Surrogate-model predictions

tetragonal Sr3Ti2O7 (001) covered by monoclinic Ba2Bi2O5 (100); ML-r2SCAN+rVV10; ideal work of separation: 0.45 J/m2
cubic LaMg (100) covered by CrB-type TaB (001); ML-r2SCAN+rVV10; ideal work of separation: 2.68 J/m2
olivine-type BeAl2O4 (010) covered by bcc Ta (110); ML-r2SCAN+rVV10 (remark: this method failed a lab check: work of separation); ideal work of separation: 1.52 J/m2
orthorhombic Hf3AlN (001) covered by hexagonal AuSn (0001); ML-r2SCAN+rVV10; ideal work of separation: 3 J/m2
Ru (0001)/SnO (001) (litharge structure) interface; ML-r2SCAN+rVV10 (remark: this method failed a lab check: a work of adhesion's change between two substrates); ideal work of separation: 1.85 J/m2
γ′-Cu3Al (100) covered by orthorhombic Ni3B (001); ML-r2SCAN+rVV10; ideal work of separation: 3.91 J/m2
I-4 Cu2ZnGeTe4(100) on F-43m InP(100); ML-r2SCAN+rVV10; ideal work of separation: 1.81 J/m2
anti-ThCr2Si2-type Gd2BiO2 (101) covered by hexagonal Ti2InN (0001); ML-r2SCAN+rVV10; ideal work of separation: 2.95 J/m2
hexagonal Zr5Si3 (10-10) covered by cubic Sc3InN (110); ML-r2SCAN+rVV10; ideal work of separation: 2.84 J/m2
Zr (0001)/Al2O3 (0001) (corundum structure) interface; ML-r2SCAN+rVV10 (remark: this method failed a lab check: a work of adhesion's change between two substrates); ideal work of separation: 1.95 J/m2
P63/mmc ZrNi3(0001) on Fm-3m PtIn2(111); ML-r2SCAN+rVV10; ideal work of separation: 2.47 J/m2
cubic ScAs (100) covered by tetragonal Zr3Ge (100); ML-r2SCAN+rVV10; ideal work of separation: 2.18 J/m2
Pm-3m YAg(100) on I4/mmm NbPd3(101); ML-r2SCAN+rVV10; ideal work of separation: 3.74 J/m2
Fm-3m Rh2P(110) on Cmcm TaB(001); ML-r2SCAN+rVV10; ideal work of separation: 4 J/m2
orthorhombic Sr2Ge (001) covered by cubic NdSe (100); ML-r2SCAN+rVV10 (remark: this method failed a lab check: work of separation); ideal work of separation: 0.76 J/m2
SiO2 (001) [I-42d] covered by tetragonal VNi3 (001); ML-r2SCAN+rVV10 (remark: this method failed a lab check: work of separation); ideal work of separation: 3.29 J/m2